Task: estimate the ML-DFT-HSE06 result for YbIrWO7 (P21).
Answer: formation energy -1.9 eV atom⁻¹

Task: estimate the ML-r2SCAN+rVV10 result for cubic Ag (100)/orthorhombic PtO2 (110) (remark: this method failed a lab check).
Answer: ideal work of separation (W_sep) 2.0 J m⁻²

Q: What does ML-DFT-r2SCAN give for a neutral Na monovacancy (V_Na) in NaLiBe3O4 (Fmm2) (Na-rich)?
A: The ΔE_f is 4.3 eV.

Q: What does ML-DFT-r2SCAN give for La6Y9Lu3Zn2O4 (P1)?
A: The K_0 is 53 GPa.